Estimates for ideal, clean interfaces

LaPb₃ (110)/Mo₃Ga (110) by ML-estimated r2SCAN+rVV10 → work of separation 3.05 J/m²
NbAu₂ (112̄0)/AlInP₂ (100) [zincblende (110)] by ML-estimated r2SCAN+rVV10 (remark: this method failed a lab check: work of separation) → work of separation 2.21 J/m²
NbB (111)/Co₂Si (001) by ML-estimated r2SCAN+rVV10 → work of separation 4.45 J/m²
ZnAl₂O₄ (110)/perovskite CaSnO₃ (001) by ML-estimated r2SCAN+rVV10 → work of separation 2.89 J/m²
Pm-3n Nb3Pt(100) on Pm-3n W(111) by ML-estimated r2SCAN+rVV10 → work of separation 5.33 J/m²
PtAl (100)/AlF₃ (011̄2) by ML-estimated r2SCAN+rVV10 (remark: this method failed a lab check: work of separation) → work of separation 0.91 J/m²
Cu (110)/Rb₂S (110) by ML-estimated r2SCAN+rVV10 (remark: this method failed a lab check: work of separation) → work of separation 0.87 J/m²
SrAg₅ (0001)/Sn (100) by ML-estimated r2SCAN+rVV10 → work of separation 1.6 J/m²
P63/mmc Ti(10-11) on F-43m ThNiSn(110) by ML-estimated r2SCAN+rVV10 (remark: this method failed a lab check: work of separation) → work of separation 2.92 J/m²
PdCu₃ (111)/Mg (101̄0) by ML-estimated r2SCAN+rVV10 → work of separation 2.57 J/m²
cubic TaN (100)/HoTe (100) by ML-estimated r2SCAN+rVV10 → work of separation 1.3 J/m²
CoAl (110)/Co2Si-type Ni₂Si (210) by ML-estimated r2SCAN+rVV10 (remark: this method has passed no lab check, and failed one on pairs that react) → work of separation 3.87 J/m²
V₂C (110)/TiC (100) by ML-estimated r2SCAN+rVV10 → work of separation 3.58 J/m²
CaCN₂ (112̄0)/NiO (100) by ML-estimated r2SCAN+rVV10 → work of separation 0.9 J/m²
I4/mcm Ta2B(101) on P63/mmc Ho(0001) by ML-estimated r2SCAN+rVV10 → work of separation 3.61 J/m²
P63/mmc RhTe(10-11) on Pbam Ru5Si3(110) by ML-estimated r2SCAN+rVV10 → work of separation 2.8 J/m²
Ti₃AlC₂ (0001)/Cu₃NbS₄ (110) by ML-estimated r2SCAN+rVV10 (remark: this method failed a lab check: work of separation) → work of separation 2.55 J/m²
HfSiO₄ (101)/Na₂PtO₂ (010) by ML-estimated r2SCAN+rVV10 → work of separation 1.34 J/m²
fcc Co (111)/CoSn (0001) by ML-estimated r2SCAN+rVV10 → work of separation 3.86 J/m²
IrGe (101)/TiSi₂ (001) [Cmcm] by ML-estimated r2SCAN+rVV10 → work of separation 3.28 J/m²
AuSn (0001)/TiC (100) by ML-estimated r2SCAN+rVV10 → work of separation 1.92 J/m²
TiAl₃ (001)/ZnGa₂Te₄ (100) by ML-estimated r2SCAN+rVV10 (remark: this method failed a lab check: work of separation) → work of separation 1.28 J/m²
LaMg (100)/Pd₃Te₂ (110) by ML-estimated r2SCAN+rVV10 → work of separation 3.06 J/m²
Al₃Sc (111)/Li-terminated γ-LiAlO2-type LiAlO₂ (101) by ML-estimated r2SCAN+rVV10 (remark: this method failed a lab check: a work of adhesion's change between two substrates) → work of separation 0.88 J/m²